Estimates, from a fitted model

For each compound: ML-estimated melting point [kelvin]; ML-estimated thermal conductivity k [W/mK]; ML-estimated enthalpy of formation ΔH_f [eV atom⁻¹]
Rb11Tb3CoBr18Cl4: 861 0.61 -2.02
MgCa: 990 77 -0.11
scandium(III) iodide: 1009 1.24 -1.40
holmium(II) oxide: 2876 25.2 -3.12
FCl: 176 1.77 -0.50
Pnma H15IrF3O5: 385 1.47 -1.08
Zr5As3: 2339 4.03 -1.15
Mo2CsBr3: 857 0.87 -1.02
Ba2NCl: 1411 1.29 -1.63
ZnTlF3: 943 1.75 -2.32
RbS2: 664 0.88 -0.81
Nd0.9Pr0.1Cd: 1227 10.8 -0.39
O4BiTe3: 937 1.67 -0.94
In9Rh8Nd26: 1107 1.81 -0.61
HgKCl3: 574 0.51 -1.40
PrTl3Cl6: 761 0.359 -1.71
HgCl6O22: 306 1.42 -0.14
gallium oxide bromide: 998 4.62 -1.71
SeI: 391 0.96 0.02
C2/c Cs0.4Rb0.6GaS2: 1172 1.25 -1.27
LuZrLiF8: 1134 1.71 -3.97
AgAlMg2GeTe5: 1029 0.78 -0.57
GaInZnTe4: 1099 2.05 -0.47
Sr2MgFe2O6: 1761 4.24 -2.53
CGe12Li7NO28: 1251 3.16 -2.03
lanthanum monochloride: 1429 24.4 -1.88
Ca2Ni2.85Pt0.15Ge5: 1244 17.5 -0.55
RbCSO: 602 1.11 -1.15
K2GeSe3: 854 0.94 -1.01
LaEu2YO6: 2404 3.12 -3.66
Sn7Ni3: 962 43.5 -0.22
Mn8SnGeO7: 1529 2.84 -1.60